ML-r²SCAN+rVV10 with HSE06 band edges predicts that a Cu3Au(111)/Al2O3(01−12) (corundum structure) stack has a barrier height ΦBn of 4.2 eV.